Estimated by a model fitted to DFT

crystal, functional, remark, work of separation [J/m²]
TaB(111)/P(010) interface, ML-r²SCAN+rVV10, this method failed a lab check: work of separation, 1.89
ZrMo₂(111)/MoSi₂(110) interface, ML-r²SCAN+rVV10, -, 4.7
HoMg(100)/Si₃Ge(112) [diamond structure (110)] interface, ML-r²SCAN+rVV10, this method failed a lab check: work of separation, 3.13
Ima2 Sr2In2O5(100) on Pnma SrH2(001), ML-r²SCAN+rVV10, -, 2.22
LaPd₃(110)/Zr₅Te₆(112̄0) interface, ML-r²SCAN+rVV10, -, 2.43
Os(0001)/wurtzite-type BeO(101̄0) interface, ML-r²SCAN+rVV10, this method failed a lab check: a work of adhesion's change between two substrates, 1
P4/mbm V3B2(100) on P4/mmm CoPt(001), ML-r²SCAN+rVV10, -, 5.38
hexagonal Co(0001)/RuAl(110) interface, ML-r²SCAN+rVV10, -, 4.12
Mo₂C(010)/TlAgTe(100) interface, ML-r²SCAN+rVV10, this method failed a lab check: work of separation, 1.78
Fm-3m Co2MnSi(111) on P63/mmc Zr3Al3C5(0001), ML-r²SCAN+rVV10, -, 3.39
I4/m Ti5Se4(100) on Fd-3m Si(111), ML-r²SCAN+rVV10, this method failed a lab check: work of separation, 1.41
LaCd(110)/AlInN₂(110) [wurtzite (10-10)] interface, ML-r²SCAN+rVV10, this method failed a lab check: work of separation, 2.71
Fm-3m ThSe(100) on Fddd TiSi2(111), ML-r²SCAN+rVV10, -, 1.86
RhSi(111)/K₂O(111) interface, ML-r²SCAN+rVV10, this method failed a lab check: work of separation, 0.74
cubic GeTe(110)/CdGeAs₂(101) interface, ML-r²SCAN+rVV10, -, 0.46
La(111)/rock salt-type ScN(001) interface, ML-r²SCAN+rVV10, this method failed its lab check, 1.52
Ni₂In₃(101̄0)/Fe₃C(010) interface, ML-r²SCAN+rVV10, -, 3.91
AlB₂(0001)/ZrNi₃(101̄1) interface, ML-r²SCAN+rVV10, -, 5.1
P4/mmm FePt(001) on P63/mcm Zr5Al3C(10-10), ML-r²SCAN+rVV10, -, 4.62
Fm-3m NdTe(100) on P63mc GaN(10-10), ML-r²SCAN+rVV10, this method failed a lab check: work of separation, 1.38
CuTe(001)/Ag₂ZnSiS₄(010) interface, ML-r²SCAN+rVV10, this method failed a lab check: work of separation, 0.32
LuS(100)/SrSn(010) interface, ML-r²SCAN+rVV10, -, 0.61
Ag(001)/C40-type VSi₂(112̄1) interface, ML-r²SCAN+rVV10, "this method has passed no lab check, and failed one on pairs that react", 2.09
I-4 ZnIn2Se4(100) on Fdd2 Sr3P4(110), ML-r²SCAN+rVV10, -, 1.04
GeS(001)/SrH₂(100) interface, ML-r²SCAN+rVV10, -, 0.43
YPt₂(110)/ScPt(110) interface, ML-r²SCAN+rVV10, -, 3.07
TiAl(101)/zircon-type HfSiO₄(100) interface, ML-r²SCAN+rVV10, this method failed a lab check: a work of adhesion's change between two substrates, 1.24
TiN(001)/valentinite-type Sb₂O₃(100) interface, ML-r²SCAN+rVV10, this method failed a lab check: a work of adhesion's change between two substrates, 0.43
KNdTe₂(101̄1)/Th₂N₂Te(103) interface, ML-r²SCAN+rVV10, -, 0.67
YZn(100)/SrCaSn(100) interface, ML-r²SCAN+rVV10, this method failed a lab check: work of separation, 1.3
MoP(101̄0)/MgGeP₂(110) interface, ML-r²SCAN+rVV10, this method failed a lab check: work of separation, 1.34
P6/mmm NdGa2(10-11) on Fm-3m Pd(111), ML-r²SCAN+rVV10, -, 3.71